ordered Cd0.25Zn0.75Se in P-4m2, #115, La dopant on a Cd site, in the growth that favours it most by ML-r²SCAN+rVV10 with HSE06 band edges (remark: further charges may be stable) -> defect formation energy E^f for a mid-gap Fermi level 1.4 eV
Sr2Sn(AsO4)2 (001) surface in C2/m, #12 by ML-r²SCAN+rVV10 -> ionization potential (IP) 6.0 eV